A neutral vacant niobium site in Ti-Nb-Ni compound Ti<sub>5</sub>NbNi<sub>4</sub> (space group P4/m) (under niobium-rich conditions) was studied in ML-PBEsol, where its formation energy equals 2.08 eV.

A neutral vacant nitrogen site in magnesium zirconium nitride (Mg<sub>2</sub>ZrN<sub>2</sub>) (space group P-3m1) (under nitrogen-rich conditions) was studied in ML-r2SCAN+rVV10, where its formation energy equals 4.02 eV.

A neutral Ru vacancy in Nb5Ru3 (space group P63/mcm) (Ru-rich) was studied in ML-r2SCAN, where its formation energy equals 2.59 eV.

Within ML-r2SCAN, a neutral O vacancy in Cd2O(O2) (space group R-3m) (O-rich) is found to have a formation energy of -0.10 eV.

A neutral vacant tin site in Nd-Zn-In-Sn compound Nd<sub>11</sub>Zn<sub>6</sub>In<sub>3</sub>Sn<sub>4</sub> (space group I-4m2) (under tin-rich conditions) was studied in ML-r2SCAN, where its formation energy equals 2.96 eV.

A neutral vacant calcium site in calcium arsenide (CaAs) (space group Pbca) (under calcium-rich conditions) was studied in ML-r2SCAN, where its formation energy equals 3.87 eV.

A neutral vacant selenium site in Sc<sub>6</sub>Se<sub>3</sub>S<sub>4</sub> (space group R3) (under selenium-rich conditions) was studied in ML-r2SCAN, where its formation energy equals 4.27 eV.

Within ML-r2SCAN, a neutral vacant molybdenum site in yttrium molybdenum germanide (YMo<sub>6</sub>Ge<sub>6</sub>) (space group Cmmm) (under molybdenum-rich conditions) is found to have a formation energy of 1.17 eV.